Machine-learning estimates, not calculations

SiC [No. 216], hafnium interstitial migration, 3C, charge state 0
functional: ML-r²SCAN
migration barrier: 1.65 eV

GaN (gallium nitride), lithium-vacancy pair (Li_Ga–V_Ga)
functional: surrogate HSE
remark: shallow levels aren't counted
E_CBM - E(-/2-): 1.31 eV